# Neural-network predictions

[an ML model of a learned potential] amorphous Mg₁₃.₉Si₁₃.₉Ta₈.₈O₆₃.₅: dens. = 4.17 g/cc
[an ML model of a learned potential] amorphous germanium-silicon-arsenic-tellurium-selenium (16 at.% Ge, 14 at.% Si, 32 at.% As, 34 at.% Te and 4 at.% Se): dens. = 4.69 g/cc
[an ML model of a learned potential] amorphous gallium-antimony-tellurium-selenium (52 at.% Ga, 18 at.% Sb, 15 at.% Te and 15 at.% Se): dens. = 5.13 g/cc
[an ML model of a learned potential] amorphous Sb60Sc16Mg12Al12 oxynitride with 23% N: dens. = 4.72 g/cc
[an ML model of a learned potential] amorphous Sr₂₄Si₁₇.₄O₅₈.₇: dens. = 3.77 g/cc
[an ML model of a learned potential] amorphous Si₂₉.₉Al₃.₂Sc₂.₁O₅₉N₅.₈: dens. = 2.39 g/cc
[an ML model of a learned potential] amorphous Si₂₆.₅Mg₁₁.₉Ti₁.₂O₄₆.₅N₁₃.₉: dens. = 2.65 g/cc
[an ML model of a learned potential] amorphous As34Ge8Se40Te18: dens. = 4.51 g/cc
[an ML model of a learned potential] amorphous Te₂₄.₄Mg₁₁.₅Ta₁.₁O₆₃: dens. = 4.51 g/cc
[an ML model of a learned potential] amorphous Si₁₉Al₁₀.₈Ca₈.₉O₅₇.₆N₃.₇: dens. = 2.74 g/cc
[an ML model of a learned potential] amorphous Si₂₃.₇Y₇.₃Al₂.₉Mg₂.₅O₆₀.₄N₃.₂: dens. = 2.98 g/cc
[an ML model of a learned potential] amorphous Sb55Sc30Al15 oxynitride with 15% N: dens. = 4.62 g/cc
[an ML model of a learned potential] amorphous As20Si14Te45Se21: dens. = 4.55 g/cc
[an ML model of a learned potential] amorphous Sr40Si24Al20Y16 oxide: dens. = 3.86 g/cc
[an ML model of a learned potential] amorphous Ga33Sb16S51: dens. = 3.93 g/cc
[an ML model of a learned potential] amorphous Si₁₈La₁₆.₉Ti₁.₈O₆₀.₂N₃.₂: dens. = 4.48 g/cc
[an ML model of a learned potential] amorphous Si₂₉.₉Sc₄.₁O₆₆: dens. = 2.29 g/cc
[an ML model of a learned potential] amorphous aluminum-arsenic-selenium-sulfur (9 at.% Al, 14 at.% As, 29 at.% Se and 48 at.% S): dens. = 3.08 g/cc
[an ML model of a learned potential] amorphous La₁₆.₆Si₁₄.₁Al₂.₉Ta₂.₅O₆₃.₈: dens. = 4.86 g/cc
[an ML model of a learned potential] amorphous Si₁₃.₁Mg₁₁.₉Al₉.₉Y₄.₈O₆₀.₂: dens. = 3.04 g/cc
[an ML model of a learned potential] amorphous Al₂₂.₁Si₁₀.₇Sc₃.₈Mg₁.₅O₆₁.₈: dens. = 2.78 g/cc
[an ML model of a learned potential] amorphous Al₃₀.₈Si₇.₇O₆₁.₅: dens. = 2.79 g/cc
[an ML model of a learned potential] amorphous Ta₂₄.₉Si₆.₆O₅₄.₈N₁₃.₇: dens. = 6.09 g/cc
[an ML model of a learned potential] amorphous Si₂₇.₅Ti₇.₈O₅₃.₁N₁₁.₇: dens. = 2.62 g/cc
[an ML model of a learned potential] amorphous Si₂₃.₆La₁₁.₆O₆₄.₇: dens. = 3.68 g/cc
[an ML model of a learned potential] amorphous Ta₁₉.₁Si₁₃.₂O₅₄.₈N₁₂.₉: dens. = 5.33 g/cc
[an ML model of a learned potential] amorphous Te51Mg25La24 oxynitride with 40% N: dens. = 4.92 g/cc
[an ML model of a learned potential] amorphous germanium-arsenic-selenium-sulfur (19 at.% Ge, 28 at.% As, 22 at.% Se and 31 at.% S): dens. = 3.55 g/cc
[an ML model of a learned potential] amorphous Si₂₈.₈Al₈.₁O₄₉.₉N₁₃.₃: dens. = 2.53 g/cc
[an ML model of a learned potential] amorphous gallium-germanium-silicon-sulfur (16 at.% Ga, 32 at.% Ge, 8 at.% Si and 44 at.% S): dens. = 3.47 g/cc
[an ML model of a learned potential] amorphous Si₃₁.₃Sc₃.₁O₆₂.₃N₃.₃: dens. = 2.33 g/cc
[an ML model of a learned potential] amorphous Ti40Si37Al23 oxide: dens. = 2.97 g/cc